Rough figures, taken from calculations and perturbed at random

Compound & Space group & Case & Method & Remark & Result \\
\hline
β-Ga2O3 & - & S on O's site next to interstitial O & approximate HSE06 & - & equilibrium binding energy at the conduction band's bottom -0.32 eV \\
4H-SiC & - & nearest-neighbour configuration of the P_C substitutional defect and O substituting for C & approximate HSE06 & - & binding energy (positive if they attract) (O_C(+2) + P_C(+1) → O_C–P_C(+3)) -1.15 eV \\
monoclinic ZrO2 & - & chlorine atom occupying an oxygen site next to substitutional fluorine on the oxygen sublattice & approximate HSE06 & - & pair binding energy for a Fermi level at the conduction band's bottom 0.42 eV \\
zircon, ZrSiO4 & - & 0 state of interstitial Ar & approximate r2SCAN & In r2SCAN a form with the displaced host atom further from the guest, or the host further rearranged, lies up to 0.2 eV below the lowest compact form & energy barrier for diffusion (excluding formation) (along [0 0 1]) 0.61 eV \\
monoclinic HfO2 & - & Zr-on-Hf substitution and an extra Li atom between lattice sites side by side & approximate HSE06 & - & pair binding energy for a Fermi level at mid-gap 0.22 eV \\
zircon-type HfSiO4 & - & F on the O sublattice and F occupying one O site on neighbouring sites & approximate HSE06 & F_O–F_O(0) has rearranged away from the named sites; the host may rearrange around F_O–F_O(0) & location of ε(+2/0) above the valence band edge 4.4 eV \\
α-quartz SiO2 & - & complex of C in place of one Si atom and Mg substituting for Si & approximate HSE06 & C_Si–Mg_Si can rearrange into a lower defect & binding energy for E_F pinned at mid-gap 0.91 eV \\
SnO2 & P42/mnm & Ta_Sn bound to a nearest-neighbour Sn vacancy with charge -3, rutile & approximate r2SCAN & - & migration energy (along [0 0 1]) 3.33 eV \\
zinc-blende CdTe & F-43m & As occupying one Te site and a vacancy left by a missing Cd atom side by side & approximate HSE06 & As_Te–v_Cd(+2) can rearrange into a lower defect; the host may rearrange around As_Te–v_Cd(-1); As_Te–v_Cd can rearrange into a lower defect & +2/-1 ionization level above the VBM 0.11 eV \\
Ta & - & Ta-site Ge with an adjacent Ta vacancy, bcc & approximate r2SCAN & - & activation energy for migration (in all three dimensions) 0.73 eV \\
Hf0.5Zr0.5O2 in hafnia's polar orthorhombic form, with Hf and Zr in alternate (001) planes & - & substitutional scandium on the hafnium sublattice paired with substitutional titanium on the hafnium sublattice & approximate HSE06 & - & energy gain upon Sc_Hf(-1) + Ti_Hf(-1) → Sc_Hf–Ti_Hf(-2) 0.08 eV \\
Si-I & - & In on Si's site next to Pt on Si's site & approximate HSE06 & - & binding energy (positive if they attract) (In_Si(-1) + Pt_Si(+1) → In_Si–Pt_Si(0)) 0.77 eV \\
cubic Sc2O3 & Ia-3 & O vacancy directly beside the O vacancy & approximate HSE06 & - & binding energy of the 0 complex 0.1 eV \\
orthorhombic Si2N2O & - & nearest-neighbour pair of B occupying one Si site and a vacancy left by a missing O atom & approximate HSE06 & - & E_B (neutral) 3.1 eV \\
fluorite CaF2 & - & 0 state of He(i) & approximate HSE06 & - & rate-limiting migration barrier (in all three dimensions) 1.46 eV \\
wurtzite GaN & - & phosphorus on the nitrogen site & approximate HSE06 & - & +1/0 thermodynamic level (from VBM) -0.01 eV \\